crystal	symmetry	method	r2SCAN-BTE orientationally averaged lattice thermal conductivity at room temperature in the isotopically pure limit [W/m-K]
Li4TiSe4	I-42m	ML-r2SCAN+rVV10	2.89